Approximate values: calculated results with some random noise added.

Question: For Se_Si in the film at the a-Ti0.50Si0.50/Si interface (sample 10, site 6, neighbors: 5 Ti, 1 Si), what is the segregation energy relative to the bulk in approximate r²SCAN (VASP, relaxed)? Answer: -1.8 eV.
The approximate HSE number for the complex binding energy (positive = bound) for neutral pair from neutral constituents of P on Si's site next to a vacancy of Si in β-Si3N4 (P63/m) (remark: the host may rearrange around P_Si–v_Si(0); P_Si–v_Si can rearrange into a lower defect; v_Si can rearrange into a lower defect) is 5.1 eV.
The approximate r²SCAN data give the solute segregation energy ΔE_seg referenced to a bulk-like site in Ge for Na as an interstitial at the interface of Ge on Si(110) (1.59×10¹⁴ per cm²) as 0.04 eV.
With approximate r²SCAN+rVV10 with HSE06 band edges, the conduction-band offset (Ba2ZnN2 minus Zn2PN3) for an I4/mmm Ba2ZnN2 (110)/Cmc21 Zn2PN3 (100) heterostructure is about -2.27 eV.
System: the interface of Ge on Si0.25Ge0.75(001) (remark: the alloy is an ordered stand-in); functional: approximate HSE; conduction-band offset (Ge minus Si0.25Ge0.75): about 0.00 eV.
Estimated migration barrier for 3D diffusion for migration of the vanadium interstitial in ZnO (+3 charge state, unpaired electrons: 2) (remark: In r2SCAN a form with the displaced host atom further from the guest, or the host further rearranged, lies up to 0.3 eV below the lowest compact form) (approximate r²SCAN): 1.34 eV.
Approximate r²SCAN highest transition-state energy among solute hops for vacancy-mediated S diffusion on the N sublattice in AlN (+2 charge state) (remark: The guest and the vacancy have formal charges of one sign, so they may repel, and be kept together only by the definition): about 3.81 eV.
